Predictions of a model fitted to DFT for real and hypothetical materials (not calculations):

BiIn2S4 (space group P4/nnc), neutral S vacancy, S-rich / ML-r2SCAN+rVV10 / ΔM_net 0.00 μ_B
Na₃GaSe₄ (space group I-42m, no. 121), neutral missing Se atom, selenium-rich environment / ML-r²SCAN / ΔM_net 0.00 μ_B
Ta₂V₄O₉ (space group R-3c, no. 167), neutral missing O atom, oxygen-rich environment / ML-r²SCAN / ΔM_net -0.01 μ_B
Rb₃PaGe₂O₈ (space group P-3m1, no. 164), neutral missing Rb atom, rubidium-rich environment / ML-r²SCAN / ΔM_net 0.98 μ_B
CoNi₇Cu₈ (space group P-1, no. 2), neutral missing Ni atom, nickel-rich environment / ML-r²SCAN / ΔM_net -0.17 μ_B
Sr₁₁In₃Si₄ (space group Fm-3m, no. 225), neutral missing Si atom, silicon-rich environment / ML-r²SCAN / ΔM_net 0.00 μ_B
MnCo₇B₄Ru₄ (space group P4mm, no. 99), neutral missing B atom, boron-rich environment / ML-r²SCAN / ΔM_net 1.18 μ_B
Zn2Cd2Te3Se (space group Pmn21), neutral Zn vacancy, Zn-rich / ML-r2SCAN+rVV10 / ΔM_net 0.00 μ_B
Cu2ZnGeSe4 (space group I-4), neutral Zn vacancy, Zn-rich / ML-r²SCAN / ΔM_net -0.01 μ_B
ordered Ba₀.₅Ca₀.₅TiO₃ (space group P4/mmm, no. 123), neutral missing Ba atom, barium-rich environment / ML-r²SCAN / ΔM_net 0.00 μ_B
SrMn2AsP (space group I4mm), neutral Mn vacancy, Mn-rich / ML-r²SCAN / ΔM_net 4.07 μ_B
CoRh₄CuIn₂ (space group P4/mmm, no. 123), neutral missing Cu atom, copper-rich environment / ML-r²SCAN / ΔM_net 0.32 μ_B